{"compound": "C16H20O3S", "space_group": "Cc", "system": "O vacancy", "method": "ML-HSE06 hybrid DFT", "remark": "further charges may be stable", "trap level Et − Ev (0/+1) [eV]": 0.34}
{"compound": "Be2Ge9S20(100)", "space_group": "I-42m, tetragonal", "method": "ML-r2SCAN meta-GGA", "ionization energy [eV]": 6.29}
{"compound": "CdTe", "space_group": "F-43m, cubic", "system": "missing Te atom", "method": "ML-r²SCAN with HSE06 band edges", "remark": "further charges may be stable", "trap level Et − Ev (0/+1) [eV]": 0.86}
{"compound": "BaSrY2S5", "space_group": "P21/m", "method": "ML-r²SCANh", "enthalpy of formation [eV/atom]": -2.50}
{"compound": "Cd5OS4", "space_group": "I-4m2, tetragonal", "method": "ML-r2SCAN meta-GGA", "optical dielectric constant": 5.61}
{"compound": "P63/mmc Hf(0001) on P-3m1 Mg3Sb2(10-11)", "method": "ML-r²SCAN+rVV10", "remark": "this method failed a lab check", "work of separation per unit area [J/m2]": 1.84}
{"compound": "a-(SiO2)0.815(MgO)0.127(B2O3)0.058", "method": "ML-r²SCAN with HSE06's shift", "remark": "a learned potential made the glass; this method failed a lab check", "predicted Tauc band gap [eV]": 7.17}
{"compound": "SiO2(10-10)", "space_group": "P63cm, hexagonal", "system": "from the bulk band edges", "method": "ML-r²SCAN+rVV10", "ionization energy [eV]": 9.50}
{"compound": "RbCl(100)/YSb(100)", "method": "ML-r²SCAN+rVV10", "remark": "this method failed a lab check", "work of separation per unit area [J/m2]": 0.41}
{"compound": "Al(111) coating on LaScO3(001) (orthorhombic perovskite type)", "method": "ML-r²SCAN+rVV10", "remark": "this method failed a lab check", "interface separation energy [J/m2]": 1.31}
{"compound": "SbRhS", "space_group": "P213", "system": "(210) surface, from the bulk band edges", "method": "ML-r2SCAN meta-GGA", "ionization energy [eV]": 5.30}
{"compound": "Cu(100)/1L α-In2Se3 (tetrahedral In down) junction", "method": "ML-r²SCAN+rVV10 with HSE06 band edges", "remark": "this method failed a lab check", "Schottky barrier height for electrons [eV]": 0.21}